Machine-learning estimates, not calculations

Crystal & Symmetry & System & Theory & Result \\
\hline
La2O3 & P-3m1 & interstitial Ta atoms [+3], hexagonal & ML-predicted r2SCAN & migration barrier 1.92 eV \\
Hf0.5Zr0.5O2 in hafnia's polar orthorhombic form, with Hf and Zr in alternate (001) planes & - & +3 state of P atom at an interstitial site & ML-estimated r2SCAN & migration barrier 1.41 eV \\
rock-salt MgO & - & Cu interstitial [+2] & ML-HSE06 & migration barrier 0.97 eV \\
GaN & P63mc & Fe_i in charge state 0, wurtzite & ML-predicted r2SCAN & diffusion barrier 0.96 eV \\
BeO & P63mc & +2 state of the interstitial Pd atom, wurtzite & ML-estimated r2SCAN & migration enthalpy 1.53 eV \\
fluorite CaF2 & - & Nb on the Ca site paired with a Ca vacancy [-2] & ML-estimated r2SCAN & migration barrier 2.44 eV \\
In2O3 & Ia-3 & H(i) [+1], bixbyite & ML-HSE06 & activation energy for migration 0.79 eV \\
ZnO & P63mc & vacancy-assisted Nb on Zn sites (with V_Zn) with charge +1, wurtzite & estimated r2SCAN & migration barrier 1.78 eV \\
TiO2 & - & Mo on interstitial sites with charge +4, rutile & ML-predicted HSE06 & migration barrier 1.67 eV \\
ZnSe & - & Hf_Zn–V_Zn complex [0], zinc-blende & ML-estimated r2SCAN & rate-limiting migration barrier 1.64 eV \\
tetragonal ZrO2 & - & mobile interstitial Pd in charge state 0 & ML-estimated r2SCAN & migration barrier 1.08 eV \\
AlN & - & Mo atom at an interstitial site in the +4 charge state, wurtzite & ML-estimated HSE06 & migration barrier 2.18 eV \\
3C-SiC & - & Sn_Si–V_Si pair with charge -2 & ML-predicted r2SCAN & kinetic barrier to long-range diffusion 3.71 eV \\
LiTaO3 & R3c & interstitial Lu diffusion, rhombohedral, charge +3 & ML-HSE06 & long-range migration barrier 3.11 eV \\
bixbyite Y2O3 & - & Mg_int in charge state 0 & surrogate r2SCAN & migration barrier 1.12 eV \\
InGaAs2 & P-4m2 & Mo migration by the interstitial mechanism, ordered zinc-blende, charge +1 & surrogate r2SCAN & rate-limiting migration barrier 0.66 eV \\
ZnTe & F-43m & Mn(i), q = 0, zinc-blende & surrogate r2SCAN & migration energy 0.44 eV \\
AlAs & - & Si_int, q = 0, zinc-blende & ML-r2SCAN & migration energy 0.97 eV \\
Cu2O & - & As on interstitial sites with charge +5, cuprite & estimated HSE06 & migration barrier 1.48 eV \\
InGaZnO4 & P2/m & mobile interstitial Ca, q = +2, ordered crystalline & surrogate r2SCAN & long-range migration barrier 1.16 eV \\
fluorite-type CoSi2 & - & He atom at an interstitial site & ML-estimated r2SCAN & rate-limiting migration barrier 0.32 eV \\
C & Fd-3m & Ga migration by the vacancy mechanism, diamond-cubic, on C's site, paired with a vacancy of C, charge -1 & ML-predicted r2SCAN & hopping barrier for long-range diffusion 8.93 eV \\
bulk 2H-MoS2 & - & Sb interstitial in the -1 charge state & surrogate r2SCAN & long-range migration barrier 0.92 eV \\
Au & Fm-3m & Cl on Au moving with a neighbouring V_Au, fcc & ML-r2SCAN & long-range migration barrier 0.4 eV \\